crystal  symmetry  theory  Im ε_inter at ħω = 1.5 eV
Pd7Tb3P4  C2/m  ML-r2SCAN  16.4
SnGaY2  P2_1/m  ML-r2SCAN  12.2
CoSn4  P4/mmm  ML-r2SCAN  35.9
Be2Ir5WHf2  P4/mbm  ML-r2SCAN  18.7
NbCo3Si4Tc2Pt  P4/mmm  ML-r2SCAN  27.0
NiPd3Mg4  P4/mmm  ML-r2SCAN  10.8
Cu4PtZr  F-43m  ML-r2SCAN  13.8
MnCrWAl  C2/m  ML-r2SCAN  27.2
Ir3Zn4Al3Sc2  P-62m  ML-r2SCAN  23.6
In6NiMgSr2  P-3m1  ML-r2SCAN  22.1
Sn2InBiTe4  I-4m2  ML-r²SCAN+rVV10  46.3
Ag3AuY2  Pmm2  ML-r2SCAN  17.8
IrIn2Ge  P2_1/m  ML-r2SCAN  23.4
Ga9ZnTi3Mg3Ge5  I4/mmm  ML-r2SCAN  42.3
BiBaLi7  P3m1  ML-r2SCAN  12.8
AlNbMg2Hf2La6  P-3m1  ML-r2SCAN  30.8
BiZnNi2  P4/mmm  ML-r2SCAN  28.0
VTe8Pd4Ru  Fm-3m  ML-r2SCAN  23.4
BiP2Ir6  Cmcm  ML-r2SCAN  29.9
Th4GaS8  F-43m  ML-r2SCAN  1.09
Ga5RhLa3  P-62m  ML-r2SCAN  27.7
RhCuGa7HfSr  P3m1  ML-r2SCAN  31.3
Ta2Zn  I4/mmm  ML-r2SCAN  25.7
ZnNi3Sc2  R-3m  ML-r2SCAN  29.9
AuSc2H  Cmcm  ML-r2SCAN  16.1
Sb4LiGa5  P4/mmm  ML-r2SCAN  30.2
Zn2PdMg  Fm-3m  ML-r2SCAN  1.93
HfNi6Ga  P4/mmm  ML-r2SCAN  50.7
Pt6Bi2Sb  C2/m  ML-r2SCAN  33.0
Mg3SiSbPt14  R-3m  ML-r2SCAN  33.5
AuYGe  Pnma  ML-r2SCAN  23.1
Y2ErMg4Te6Pt  Amm2  ML-r2SCAN  4.82